Neural-network predictions for real and hypothetical materials.

Q: What does ML-HSE06 give for BaMnTeO6 (space group P312)?
A: The electronic permittivity is 3.8.

Q: What does ML-HSE06 give for monoclinic AgBiNpS<sub>4</sub> (space group P2<sub>1</sub>/c)?
A: The electronic permittivity is 9.